Learned estimates of DFT results for real and hypothetical materials (not simulated directly):

Crystal; Space group; System; Functional; Remark; Result
rhombohedral Nb2V4C2N; R3m; -; ML-DFT-r2SCAN; -; predicted E_g 0.00 eV
Nb5Sb4/O-terminated diamond(111); -; -; ML-DFT-r2SCAN; -; interfacial energy -3.77 J m-2
tetragonal TiNbGe2Sb2(100) surface; P4mm; -; ML-DFT-r2SCAN; -; electron work function 4.52 eV
ScGa3/Ga2AsP(110); -; -; ML-DFT-r2SCAN; -; interfacial energy 0.56 J m-2
Cu(001) on LiNbO3(11−20) (lithium niobate structure); -; -; ML-r2SCAN+rVV10; this method failed a lab check; W_sep 0.99 J m-2
rhombohedral Ca2SnGeTe4; R-3m; -; ML-DFT-r2SCAN; -; formation energy from the elements -1.00 eV per atom
orthorhombic Na(NH3)2NH2; C2221; -; ML-r2SCAN+rVV10; -; electron band mass 0.52 m_e
orthorhombic Ni5Pd6Ge; Immm; -; ML-DFT-r2SCAN; -; intraband plasma frequency 4.32 eV
BeSnAs2; I-42d; As vacancy, in the growth that favours it most; ML-r2SCAN with HSE06 band edges; further charges may be stable; E_form (E_F at midgap) 1.61 eV
monoclinic BiVO4(010)/rhombohedral BiFeO3(11-20); -; -; ML-r2SCAN+rVV10; this method failed a lab check; W_sep 1.72 J m-2
TiAl/c-BN(110); -; -; ML-DFT-r2SCAN; -; interfacial energy 2.47 J m-2
tetragonal ScAu2S2; I41/amd; sulfur monovacancy (VS); ML-r2SCAN+rVV10 with HSE06 band edges; further charges may be stable; (+1/0) thermodynamic transition level above the valence band edge 0.23 eV
hexagonal Ti3MoC4; P63/mmc; -; ML-DFT-PBEsol; -; G-modulus 212 GPa
AgSbO3/K0.5Ag0.5TaO3 on CaTiO3(001); -; -; an ML model of a dielectric-dependent hybrid+SOC; this method failed a lab check; conduction band offset ΔE_c (positive if lower in AgSbO3) 2.01 eV
monoclinic Ba2SrIn2P4; C2/m; phosphorus monovacancy (VP); ML-DFT-HSE06; further charges may be stable; (+1/0) thermodynamic transition level above the valence band edge 1.01 eV
hexagonal TaS2(0001)/tetragonal Sr3SiO5(110) stack; -; -; ML-r2SCAN+rVV10 with HSE06 band edges; this method failed a lab check; Schottky barrier to the conduction band 4.35 eV
NaTl-type LiGa(100)/orthorhombic SiS2(110) stack, coincidence cell 3; -; -; ML-r2SCAN+rVV10 with HSE06 band edges; this method failed a lab check; Schottky barrier to the conduction band 0.46 eV
triclinic C8H9Cl2NO4; P-1; neutral chlorine monovacancy (VCl), at the Cl-rich extreme; ML-DFT-r2SCAN; -; energy of formation 2.27 eV
tetragonal Ba2YSbO6; P-4; -; ML-DFT-r2SCAN; -; formation energy from the elements -2.94 eV per atom
bcc Li(110)/xenotime TbPO4(100); -; -; ML-r2SCAN+rVV10; this method failed a lab check; W_sep 0.92 J m-2
Fd-3m Co3O4(100) on I-42d MgSiAs2(100); -; -; ML-r2SCAN+rVV10 with HSE06 band edges; -; valence band offset ΔE_v (positive if lower in MgSiAs2) -1.41 eV
Cmcm AgCuS(010) on Pnnm FeAs2(101); -; -; ML-r2SCAN+rVV10 with HSE06 band edges; -; valence band offset ΔE_v (positive if lower in FeAs2) -0.02 eV
monoclinic GdV2SbO9; C2/c; -; ML-DFT-r2SCAN; -; electron band mass 3.0 m_e
orthorhombic Y6PdAg5(010) surface; Cmmm; -; an ML model of the study of adsorption in HSE06+D4 (starting from r2SCAN's structures); -; H* adsorption energy ΔE_ads (hybrid DFT, HSE06+D4) -0.87 eV